According to ML-r2SCAN+rVV10, LaMg3As3 [Pnnm, orthorhombic] (temperature: 300) has a mean lattice thermal conductivity with one isotope of each element at 300 K by the Boltzmann equation in r2SCAN of 2.8 W/(m K). At the ML-r2SCAN+rVV10 level, Mg2Sc2Te5 [P-3m1] (at 300 K) shows an isotopically pure lattice thermal conductivity of 2.5 W/(m K). According to ML-r2SCAN meta-GGA, K4Si12O5 [P-3m1] (temperature: 300) has a mean lattice thermal conductivity with one isotope of each element at 300 K by the Boltzmann equation in r2SCAN of 8 W/(m K). At the ML-r2SCAN+rVV10 level, Mg3Bi2Se6 [R3, rhombohedral] shows a mean lattice thermal conductivity with one isotope of each element at 300 K by the Boltzmann equation in r2SCAN of 1.1 W/(m K). According to ML-r2SCAN meta-GGA, Ba11Nb2Ir6Pd3S3O42 [P1, triclinic] (calculated at 300 K) has an isotopically pure lattice thermal conductivity of 1.2 W/(m K). At the ML-r2SCAN meta-GGA level, V3TcO6 [Cm, monoclinic] shows a mean lattice thermal conductivity with one isotope of each element at 300 K by the Boltzmann equation in r2SCAN of 11 W/(m K). According to ML-r2SCAN meta-GGA, BaRa2Mg6P6O24 [P-3, trigonal] has a mean lattice thermal conductivity with one isotope of each element at 300 K by the Boltzmann equation in r2SCAN of 2.1 W/(m K). According to ML-r2SCAN+rVV10, BeSb2F12 [P-1] (at 300 K) has an isotopically pure lattice thermal conductivity of 1.4 W/(m K).